Surrogate-model predictions

ML-predicted HSE06 gives the Mg_Al-K_i complex in wurtzite AlN a stabilization energy of the pair in Mg_Al(-1) + K_i(+1) → Mg_Al–K_i(0) of 0.8 eV.
ML-HSE06 gives magnesium at a scandium site next to an extra, interstitial iron atom in cubic Sc2O3 a binding energy of the complex formed via Mg_Sc(-1) + Fe_i(+1) → Mg_Sc–Fe_i(0) of 0.61 eV.
ML-predicted HSE06 predicts that tungsten on the silicon site next to interstitial copper in 3C-SiC has a binding energy, neutral complex from neutral partners of 1.12 eV.
surrogate HSE06 gives the nearest-neighbour configuration of a single H interstitial and one C atom in place of a host Zr atom in HfZrO4 [Pc] (an ordered alloy) a binding energy at E_F = mid-gap of 1.33 eV.
ML-HSE06 gives the first-neighbour pair formed by an interstitial Mn atom and Al occupying one Si site in β-Si3N4 a binding energy (positive if they attract) (between neutral defects) of 3.37 eV.
ML-HSE06 predicts that Ge on Ti's site next to interstitial Be in anatase TiO2 [I41/amd] has a Fermi-level-dependent binding energy at mid-gap of 0.15 eV.
ML-estimated HSE06 predicts that Cl on the O sublattice immediately neighbouring an extra C atom between lattice sites in corundum (Al2O3) has an energy gain upon Cl_O(+1) + C_i(+2) → Cl_O–C_i(+3) of -0.43 eV.
ML-predicted HSE06 gives Fe substituting for Cu in the first coordination shell of interstitial Cr in cuprite Cu2O a binding energy (positive if they attract) (Fermi level at the conduction band's bottom) of 0.58 eV.